Machine-learning estimates for real and hypothetical materials (not calculations):

Crystal; Symmetry; System; Method; Result
TaNb2Mo2; Cmcm; -; ML-DFT-r2SCAN; stiffness coefficient c66 44.1 GPa
tetragonal Sr2C; P4/mmm; -; ML-DFT-r2SCAN; CIE 1976 lightness 77.1
rhombohedral SnCo2; R-3; -; ML-DFT-r2SCAN; degree of transport spin polarisation 77 %
Li2CuTiO4; Pna21; at 300 K; ML-r2SCAN+U; κL 5.9 W/(m K)
hexagonal CaLiSb; P6_3mc; -; ML-r2SCAN+rVV10 shifted to the HSE06 gap; ordinary-ray index of refraction at a wavelength of 589 nm 3.79
triclinic Sr3Ge2Bi6O16; P-1; (1-10) facet, from the bulk band edges; ML-DFT-r2SCAN; E_vac − E_CBM 2.26 eV
orthorhombic Sn2PdAu6; Imma; -; ML-DFT-r2SCAN; interband imaginary permittivity ε″ at 5 eV 5.71
In3(Cr2O7)2; P-1; -; ML-r2SCAN+rVV10 shifted to the HSE06 gap; birefringence in the long-wavelength limit 0.175